ML-DFT-HSE06 predicts that Sr3DyRhS6 (space group R-3c) (remark: 4f levels left out) has an estimated band gap of 2.70 eV.